Surrogate-model predictions

## cubic GaSb(100)/tetragonal InGaSb2(001) [zincblende (100)]
surrogate r2SCAN+rVV10 results
work of separation: 1.76 J/m²

## cubic ScAl3(110)/orthorhombic CdP2(100)
surrogate r2SCAN+rVV10 results
remark: this method failed a lab check: work of separation
work of separation: 1.36 J/m²

## Pm-3m BaNbO3(100) on R-3 Pd20Te7(01-12)
surrogate r2SCAN+rVV10 results
work of separation: 2.01 J/m²

## rhombohedral PdCoO2(01-12)/tetragonal ZrSiS(001)
surrogate r2SCAN+rVV10 results
work of separation: 0.74 J/m²

## cubic LaH2(110)/tetragonal NbAs(103)
surrogate r2SCAN+rVV10 results
work of separation: 1.56 J/m²

## cubic Ag(110)/tetragonal Mo3B2(201)
surrogate r2SCAN+rVV10 results
work of separation: 2.47 J/m²

## hexagonal ThNi2(10-10)/hexagonal YCo5(11-21)
surrogate r2SCAN+rVV10 results
work of separation: 3.92 J/m²

## orthorhombic PdSi(101)/trigonal La2O2Se(0001)
surrogate r2SCAN+rVV10 results
remark: this method failed a lab check: work of separation
work of separation: 1.11 J/m²

## rhombohedral CaSnO3(10-14)/orthorhombic Bi2TeO5(100)
surrogate r2SCAN+rVV10 results
work of separation: 0.82 J/m²

## Sr(001) on NbSi2(0001) (C40 structure)
surrogate r2SCAN+rVV10 results
remark: this method has passed no lab check, and failed one on pairs that react
work of separation: 1.76 J/m²

## cubic Ti3AlN(110)/cubic TmIn3(111)
surrogate r2SCAN+rVV10 results
work of separation: 3.03 J/m²

## cubic Pd3Sn(111)/tetragonal PbClF(001)
surrogate r2SCAN+rVV10 results
remark: this method failed a lab check: work of separation
work of separation: 0.46 J/m²

## hexagonal NiSb(10-10)/orthorhombic NiGe(101)
surrogate r2SCAN+rVV10 results
work of separation: 1.77 J/m²

## cubic SrF2(110)/orthorhombic Sr2SnS4(010)
surrogate r2SCAN+rVV10 results
work of separation: 0.74 J/m²

## I4/mcm Ta2B(001) on P63/mmc PdTe(10-10)
surrogate r2SCAN+rVV10 results
work of separation: 3.06 J/m²

## cubic Ta3Al2C(110)/cubic Pd3Sn(110)
surrogate r2SCAN+rVV10 results
work of separation: 4.66 J/m²

## Fd-3m ZnFe2O4(100) on F-43m ZnTe(100)
surrogate r2SCAN+rVV10 results
work of separation: 1.66 J/m²

## monoclinic TiO(201)/cubic CuAu3(110)
surrogate r2SCAN+rVV10 results
work of separation: 2.68 J/m²

## cubic Au(100)/cubic NaF(100)
surrogate r2SCAN+rVV10 results
remark: this method failed a lab check: work of separation
work of separation: 0.42 J/m²

## tetragonal MnGa(001)/hexagonal TaB2(10-12)
surrogate r2SCAN+rVV10 results
work of separation: 4.46 J/m²

## hexagonal ScTe(10-13)/cubic Mo(110)
surrogate r2SCAN+rVV10 results
work of separation: 2.65 J/m²

## cubic Mo3Ga(110)/cubic K2Te(110)
surrogate r2SCAN+rVV10 results
remark: this method failed a lab check: work of separation
work of separation: 1.1 J/m²

## R-3m PdCoO2(01-12) on Pnnm CuSe2(001)
surrogate r2SCAN+rVV10 results
work of separation: 1.3 J/m²

## orthorhombic Ru5Si3(100)/orthorhombic TaNi3(001)
surrogate r2SCAN+rVV10 results
work of separation: 4.66 J/m²